## intermetallic Pd$_{2}$Ag$_{5}$ [C2/c]
ML-r2SCAN+rVV10 results
plasma frequency: 6.16 eV

## Y6Ni2Rh [Pnnm]
ML-r²SCAN results
plasma frequency: 1.67 eV

## intermetallic SmYPd$_{8}$ [Immm]
ML-r²SCAN results
plasma frequency: 3.71 eV

## Zr$_{4}$TiV$_{3}$W$_{4}$S$_{28}$ [Cmm2]
ML-r2SCAN+rVV10 results
plasma frequency: 0.48 eV

## Ca$_{8}$Cr$_{2}$FeN$_{8}$ (calcium chromium iron nitride) [C2/m]
ML-r²SCAN results
plasma frequency: 0.81 eV

## Mg$_{4}$Pt$_{7}$Ge$_{6}$ (magnesium platinum germanide) [Im-3m]
ML-r²SCAN results
plasma frequency: 2.89 eV

## intermetallic Zr$_{10}$RuRh$_{6}$Au$_{6}$ [Pm]
ML-r²SCAN results
plasma frequency: 2.59 eV

## TaVCu$_{12}$Si$_{2}$ (tantalum vanadium copper silicide) [I4$_{1}$/amd]
ML-r²SCAN results
plasma frequency: 2.79 eV

## Eu-La-Pt-Ga compound EuLaPt₄Ga₂ [#187]
ML-r²SCAN results
plasma frequency: 3.96 eV

## Sc$_{4}$SnCBi [C2]
ML-r²SCAN results
plasma frequency: 1.87 eV

## CrRuIr2 [Pmm2]
ML-r²SCAN results
plasma frequency: 5.37 eV

## samarium palladium germanide SmPd₂Ge₂ [#139]
ML-r²SCAN results
plasma frequency: 5.45 eV

## YHfCu2Sn2 [P-3m1]
ML-r²SCAN results
plasma frequency: 3.47 eV

## intermetallic HfTi$_{4}$Fe$_{5}$ [P4/mmm]
ML-r²SCAN results
plasma frequency: 3.73 eV

## intermetallic SrMg$_{5}$ [P6/mmm]
ML-r²SCAN results
plasma frequency: 4.87 eV

## In$_{3}$S$_{2}$ (indium sulfide) [R-3c]
ML-r²SCAN results
plasma frequency: 2.63 eV

## intermetallic W$_{12}$Al$_{3}$In [Pmmm]
ML-r²SCAN results
plasma frequency: 4.05 eV

## Ti4V3Zr4 [C2/m]
ML-r²SCAN results
plasma frequency: 2.03 eV

## intermetallic Y$_{3}$Rh$_{2}$Ag [P4/mmm]
ML-r²SCAN results
plasma frequency: 4.74 eV

## intermetallic Ca$_{2}$Ni$_{3}$ [Immm]
ML-r²SCAN results
plasma frequency: 3.49 eV

## intermetallic Bi$_{2}$Ag$_{3}$Sn$_{2}$ [C2/m]
ML-r²SCAN results
plasma frequency: 5.15 eV

## intermetallic LaCoAuAl [R3m]
ML-r²SCAN results
plasma frequency: 3.38 eV

## Be$_{4}$Zn$_{3}$Fe$_{4}$Ni$_{8}$Ir$_{2}$ [P1]
ML-r²SCAN results
plasma frequency: 3.42 eV

## HfZr3Ni3Te2Pt3 [P-4m2]
ML-r²SCAN results
plasma frequency: 2.33 eV